{"compound": "orthorhombic Ru7U4Ge6", "space_group": "Pmm2, #25", "method": "ML-r2SCAN", "cohesive energy (E_coh) [eV/atom]": 5.81}